Surrogate-model predictions

Compound, Space group, System, Method, Remark, Result
4H-SiC, P63mc, Zn on the Si sublattice as a nearest neighbour of a single Te atom replacing Si, ML-predicted HSE06, -, binding energy for all-neutral constituents 4.97 eV
polar orthorhombic HfO2, -, Al on Hf's site next to I on O's site, ML-predicted HSE06, -, energy gain upon Al_Hf(-1) + I_O(+1) → Al_Hf–I_O(0) 1.62 eV
monoclinic Ga2O3, -, interstitial F next to a Li_i interstitial, estimated HSE06, -, fixed-charge binding energy for F_i(-1) + Li_i(+1) → F_i–Li_i(0) 0.9 eV
wurtzite ZnO, -, nearest-neighbor pair of a Na atom at an interstitial site and Nb at a Zn site, surrogate HSE06, -, binding energy (positive if they attract) (Nb_Zn(+1) + Na_i(+1) → Nb_Zn–Na_i(+2)) -0.46 eV
wurtzite AlN, -, interstitial Ni adjacent to substitutional As on the Al site, surrogate HSE06, -, binding energy of the complex formed via As_Al(-2) + Ni_i(0) → As_Al–Ni_i(-2) 1.23 eV
monoclinic ZrO2, -, H_i-Mn_i pair, ML-HSE06, -, fixed-charge binding energy for H_i(+1) + Mn_i(+4) → H_i–Mn_i(+5) -0.47 eV
θ-Al2O3, -, Si on O's site next to interstitial H, ML-estimated HSE06, -, binding energy (attraction positive) for Si_O(-2) + H_i(-1) → Si_O–H_i(-3) -0.43 eV
cubic BAs, -, "selenium substituting for arsenic next to an extra, interstitial cobalt atom", ML-estimated HSE06, shallow levels aren't counted, CBM-referenced depth of ε(+1/0) 0.52 eV
α-GaN, -, "nearest-neighbor pair of an extra, interstitial H atom and W substituting for Ga", surrogate HSE06, shallow levels aren't counted, (+1/0) level measured from the valence band maximum 2.65 eV
h-BN, P63/mmc, Fe substituting for B paired with a Ga_N substitution, surrogate HSE06, shallow levels aren't counted, E(+3/+2) − E_VBM 0.06 eV
bulk 2H-MoS2, "P6_3/mmc, hexagonal", "interstitial vanadium diffusion, q = 0", estimated HSE06, -, migration barrier 1.29 eV
hafnon (HfSiO4), -, single Na interstitial directly beside the N-on-O substitution, estimated HSE06, -, charge-conserving binding energy for N_O(+5) + Na_i(+1) → N_O–Na_i(+6) -1.35 eV